{"formula": "Mg₈Au₂B", "sg": "Imm2", "xc": "ML-r2SCAN", "smallest principal plasma frequency [eV]": 4.40}
{"formula": "LaNi4Zn2", "sg": "I4/mmm", "xc": "ML-r2SCAN", "smallest principal plasma frequency [eV]": 3.25}
{"formula": "Y₄TaB₅", "sg": "I4", "xc": "ML-r2SCAN", "smallest principal plasma frequency [eV]": 1.98}
{"formula": "Ti2Nb4VFe3Co2", "sg": "Amm2", "xc": "ML-r2SCAN", "smallest principal plasma frequency [eV]": 1.94}
{"formula": "Zn₂Ga₂Ag₃B", "sg": "P3̄", "xc": "ML-r2SCAN", "smallest principal plasma frequency [eV]": 4.64}
{"formula": "Ni₃RhMn₄", "sg": "I4/mmm", "xc": "ML-r2SCAN", "smallest principal plasma frequency [eV]": 4.30}
{"formula": "Ba₃Ga₅", "sg": "P6₃/mmc", "xc": "ML-r2SCAN", "smallest principal plasma frequency [eV]": 2.16}
{"formula": "Pt₃Zn₃Ga", "sg": "R3̄m", "xc": "ML-r2SCAN", "smallest principal plasma frequency [eV]": 4.74}
{"formula": "La₂Ni₃Si₅", "sg": "Ibam", "xc": "ML-r2SCAN", "smallest principal plasma frequency [eV]": 2.42}
{"formula": "Sc₅AuPt₂", "sg": "I4/mcm", "xc": "ML-r2SCAN", "smallest principal plasma frequency [eV]": 1.74}
{"formula": "Hf₂Co₂Zn", "sg": "Immm", "xc": "ML-r2SCAN", "smallest principal plasma frequency [eV]": 2.70}
{"formula": "Mg₂NiRhAl₄", "sg": "Amm2", "xc": "ML-r2SCAN", "smallest principal plasma frequency [eV]": 4.26}
{"formula": "Ba₂Ir₃CuTi₄", "sg": "P4̄m2", "xc": "ML-r2SCAN", "smallest principal plasma frequency [eV]": 1.72}
{"formula": "Ti₂Pd₉Te", "sg": "P4/mmm", "xc": "ML-r2SCAN", "smallest principal plasma frequency [eV]": 1.87}
{"formula": "N₇Fe₃", "sg": "Pnma", "xc": "ML-r2SCAN", "smallest principal plasma frequency [eV]": 1.15}
{"formula": "Co2InTe3", "sg": "P-3m1", "xc": "ML-r²SCAN+rVV10", "smallest principal plasma frequency [eV]": 2.18}
{"formula": "Li₅Au₆Ge", "sg": "Immm", "xc": "ML-r2SCAN", "smallest principal plasma frequency [eV]": 4.96}
{"formula": "Sr₂PtGa", "sg": "P4₂mc", "xc": "ML-r2SCAN", "smallest principal plasma frequency [eV]": 2.38}
{"formula": "Sc₆PtSn₂", "sg": "P6̄2m", "xc": "ML-r2SCAN", "smallest principal plasma frequency [eV]": 1.42}
{"formula": "MgNi₄O₆", "sg": "Cmcm", "xc": "ML-r2SCAN", "smallest principal plasma frequency [eV]": 0.77}
{"formula": "Au₂SbTe₂", "sg": "P2₁/m", "xc": "ML-r²SCAN+rVV10", "smallest principal plasma frequency [eV]": 2.14}
{"formula": "MgPdIn5", "sg": "P4/mmm", "xc": "ML-r2SCAN", "smallest principal plasma frequency [eV]": 6.74}
{"formula": "Y₃Hf₂Zn₆Ga₈Pd₄", "sg": "P3m1", "xc": "ML-r2SCAN", "smallest principal plasma frequency [eV]": 2.35}
{"formula": "Sc3TiI2", "sg": "Pmc21", "xc": "ML-r2SCAN", "smallest principal plasma frequency [eV]": 0.70}
{"formula": "Ti₆Pb₂As", "sg": "P6̄2m", "xc": "ML-r2SCAN", "smallest principal plasma frequency [eV]": 1.26}
{"formula": "Zr₄₈In₉Cu₄Sn₃", "sg": "P4/mmm", "xc": "ML-r2SCAN", "smallest principal plasma frequency [eV]": 2.30}
{"formula": "Lu₃Hf₆Si₄Ge₂", "sg": "Pmmm", "xc": "ML-r2SCAN", "smallest principal plasma frequency [eV]": 1.93}
{"formula": "NiPt₂Al₆", "sg": "P3̄m1", "xc": "ML-r2SCAN", "smallest principal plasma frequency [eV]": 6.83}
{"formula": "RhCuGa₂", "sg": "P4/mmm", "xc": "ML-r2SCAN", "smallest principal plasma frequency [eV]": 5.30}
{"formula": "Al₃Pd₂", "sg": "P4/mmm", "xc": "ML-r2SCAN", "smallest principal plasma frequency [eV]": 5.28}
{"formula": "ordered Ta₂.₅Nb₀.₅Ge", "sg": "P4̄m2", "xc": "ML-r2SCAN", "smallest principal plasma frequency [eV]": 3.58}
{"formula": "YNi₄PRu₂", "sg": "P3̄m1", "xc": "ML-r2SCAN", "smallest principal plasma frequency [eV]": 2.33}